Predictions of a model fitted to DFT for known or invented materials.

Crystal & Space group & Case & Functional & Remark & Result \\
\hline
Ag$_{2}$HgGeS$_{4}$ & Pc & F incorporated on the S sublattice & ML-r²SCAN with HSE06 band edges & further charges may be stable & charge-state transition level (0/-) referenced to the VBM 1.40 eV \\
GaSiP3 & Pnma & S on P's site, in the growth that favours it most & ML-r²SCAN with HSE06 band edges & further charges may be stable & defect formation energy at mid-gap 0.76 eV \\